Estimates for ideal, clean interfaces

## CoAl (110) on a Ni (100) substrate
ML-r2SCAN+rVV10 results
work of separation per unit area: 4.51 J/m2

## MnS (100) on a Cs2SnCl6 (100) substrate
ML-r2SCAN+rVV10 results
work of separation per unit area: 0.23 J/m2

## ZnGeP2 (101) on a MgB7 (001) substrate
ML-r2SCAN+rVV10 results
work of separation per unit area: 1.96 J/m2

## Bi2Te2Se (0001) on a ZrSe2 (0001) substrate
ML-r2SCAN+rVV10 results
work of separation per unit area: 0.23 J/m2

## YGe (010) on a MoGe2 (001) substrate
ML-r2SCAN+rVV10 results
work of separation per unit area: 2.78 J/m2

## YB6 (110) on an AlInAs2 (100) [zincblende (110)] substrate
ML-r2SCAN+rVV10 results
remark: this method failed a lab check: work of separation
work of separation per unit area: 1.69 J/m2

## I4/mmm SrGa4(103) on P63mc BeO(10-10)
ML-r2SCAN+rVV10 results
remark: this method failed a lab check: work of separation
work of separation per unit area: 0.65 J/m2

## Pm-3m SrTl(110) on Pm-3m BaMoO3(110)
ML-r2SCAN+rVV10 results
work of separation per unit area: 1.76 J/m2

## Ta (100) on a La2SiO5 (100) substrate
ML-r2SCAN+rVV10 results
remark: this method failed a lab check: work of separation
work of separation per unit area: 1.67 J/m2

## hexagonal CdSe (11-20) on a CuSbS2 (001) substrate
ML-r2SCAN+rVV10 results
work of separation per unit area: 0.27 J/m2

## HfRu (110) on a trigonal Si3N4 (10-10) substrate
ML-r2SCAN+rVV10 results
remark: this method failed a lab check: work of separation
work of separation per unit area: 3.71 J/m2

## MoP (10-10) on a hexagonal GaN (10-10) substrate
ML-r2SCAN+rVV10 results
remark: this method failed a lab check: work of separation
work of separation per unit area: 1.85 J/m2

## CaCN2 (01-12) on a CuAlS2 (110) substrate
ML-r2SCAN+rVV10 results
work of separation per unit area: 1.25 J/m2

## BaNb4O6 (001) on a SiC2N4 (100) substrate
ML-r2SCAN+rVV10 results
remark: this method failed a lab check: work of separation
work of separation per unit area: 1.33 J/m2

## I41/amd YSi2(103) on C2/c Y2SiO5(11-1)
ML-r2SCAN+rVV10 results
remark: this method failed a lab check: work of separation
work of separation per unit area: 1.04 J/m2

## Pm (0001) on a Ni2B (110) substrate
ML-r2SCAN+rVV10 results
work of separation per unit area: 3.87 J/m2

## Re (0001) on a CdTe (111)B substrate
ML-r2SCAN+rVV10 results
remark: this method failed a lab check: work of separation
work of separation per unit area: 1.77 J/m2

## ThNi2 (10-10) on a ZrRh3 (111) substrate
ML-r2SCAN+rVV10 results
work of separation per unit area: 4.01 J/m2

## CuZn(110) on Na2O(110) (antifluorite structure)
ML-r2SCAN+rVV10 results
remark: this method failed a lab check: a work of adhesion's change between two substrates
interface separation energy: 1.38 J/m2

## R-3m PtTe(0001) on Fm-3m PtIn2(111)
ML-r2SCAN+rVV10 results
work of separation per unit area: 0.87 J/m2

## Mo5Ge3 (110) on a Nb (110) substrate
ML-r2SCAN+rVV10 results
work of separation per unit area: 4.22 J/m2

## P4/mmm FePt(001) on I4/mcm CuAl2(211)
ML-r2SCAN+rVV10 results
work of separation per unit area: 4.53 J/m2

## Mg (10-11) on a HfS2 (0001) substrate
ML-r2SCAN+rVV10 results
remark: this method failed a lab check: work of separation
work of separation per unit area: 0.83 J/m2

## LaMg (110) on a Ni3Sn4 (100) substrate
ML-r2SCAN+rVV10 results
work of separation per unit area: 2.8 J/m2